Estimates, from a fitted model

For each compound: ML-estimated elastic constant C12 [GPa]; ML-estimated energy of formation [eV atom⁻¹]; ML-estimated highest phonon frequency [cm⁻¹]
TbTi2BrO5 = 87 -3.28 845
Re0.87Fe0.13 = 255 -0.02 194
MnTlBO4 = 52 -1.98 1304
GeO = 45.5 -1.41 571
SrBrCl = 19.2 -2.71 195
YNi2Br2C = 35.0 -0.85 877
YInRh2 = 104 -0.77 201
HfNiF6 = 12.6 -3.34 658
PrRh3Si = 117 -0.85 354
IrCO3 = 118 -1.00 1471
Fe3Ni4 = 135 -0.06 290
Li4Zr2Si2B5As3 = 58 -0.62 742
Sm2Al4Si2Ni = 62 -0.69 383
PtSb0.57Bi1.33As0.02 = 68 -0.37 171
AsRhS3 = 25.7 -0.41 418
ONi9 = 135 -0.19 364
MgSiZn3 = 47.7 -0.10 319
Gd2Ga9CoGe2 [P4/nmm] = 49.3 -0.43 275
Ca2H3I = 18.5 -0.95 1020
SnC = 97 0.49 644
Ag0.9Sb0.1 = 72 -0.01 148
Ca2.98Mg0.02Fe1.96Ge3Al0.04O12 = 88 -2.44 829
HoNi2Br2C = 33.4 -0.84 830
CsRbCl2 = 7.9 -2.27 125